formula & space group & method & result \\
\hline
KTlIrF6 & P-31c & ML-r²SCAN shifted to the HSE06 gap & ordinary index n_o at 589 nm (E ⊥ c) 1.68 \\
Sc₁₂Au₆Al & Im-3, No. 204 & ML-r2SCAN & root mean square (RMS) electron velocity on the Fermi surface 1.63 ×10⁵ m/s \\
Al₂TeS₂ & I4₁md, No. 109 & ML-r2SCAN & cohesive energy E_c 4.12 eV per atom \\
Tb₄RhIn & F-43m, No. 216 & ML-r2SCAN & density 8.97 g/cc \\
Fe₈In₃ & R-3m, No. 166 & ML-r²SCAN+rVV10 & magnitude of the spin polarisation P at the Fermi energy 46.6 % \\
Sr₃ZnSn₂ & Pnma, No. 62 & ML-r2SCAN & optical absorption per unit volume of a small spherical particle in water between 700 and 1350 nm 4.23 μm²/μm³ \\
Cu₃In & Pmmn, No. 59 & ML-r2SCAN & wavelength of the reflectance dip 506 nm \\
Pd₆SnBi & P4/mmm, No. 123 & ML-r2SCAN & imaginary part of the dielectric constant at a wavelength of 633 nm 37.0 \\